Estimates for ideal, clean interfaces

* Fm-3m Rh(111) on P63/mmc AlTi4N3(0001): ML-r2SCAN+rVV10 work of separation 6.3 J/m²